Approximate values from a learned model (not first-principles results):

We ran ML-r2SCAN+rVV10 on a neutral vacant strontium site in SrMnSb5IrRh3 (space group Cmcm, orthorhombic) (Sr-rich) and found that its E_f is 3.3 eV.
When the (001) surface of ZrTaRu2SbTe (space group P-4m2) (from the bulk band edges) is calculated with ML-HSE06, the E_vac − E_VBM is 4.1 eV.
When the largely disordered Eu3Cd/amorphous Al2O3 interface is calculated with ML-r²SCAN (remark: a learned potential made the glass; this method failed a lab check), the gate electrode EWF is 3.3 eV.
We ran ML-r²SCAN on the (11-24) surface of Nb2IrAl3 (space group P63/mmc, hexagonal) and found that its E_vac − EF is 4.2 eV.
We ran ML-r²SCAN on the Zr3Nb/amorphous SiO2 interface (remark: a learned potential made the glass; this method failed a lab check) and found that its gate electrode EWF is 3.7 eV.
When Sr4Pt3Cu (space group Pmm2, orthorhombic) is calculated with ML-r²SCAN, the ωp is 3.2 eV.
We ran ML-r2SCAN+rVV10 on CuC6O4Cl8H4 (space group P-1, triclinic) and found that its bulk modulus K is 14 GPa.
When the (2 0 1) surface of Y3PtGa3 (space group C2/m, monoclinic) is calculated with ML-r²SCAN, the E_vac − EF is 3.1 eV.